Calculated results with some random noise added

Compound & Symmetry & Case & Method & Remark & Result \\
\hline
3C-SiC & F-43m & P on Si's site next to a vacancy of Si & approximate HSE06 & P_Si–v_Si can rearrange into a lower defect; v_Si can rearrange into a lower defect & binding energy (EF at midgap, energy cost of separating the pair) 0.44 eV \\
orthorhombic HfO2 & Pca21 & nearest-neighbor C_O–F_O pair & approximate HSE06 & - & binding energy (C_O (q = -2) + F_O (q = +1) → (C_O–F_O) (q = -1), energy cost of separating the pair) 0.33 eV \\
hexagonal GaN & - & nearest-neighbor As_N–Si_Ga pair & approximate HSE06 & - & binding energy (neutral pair from neutral constituents, energy cost of separating the pair) -0.37 eV \\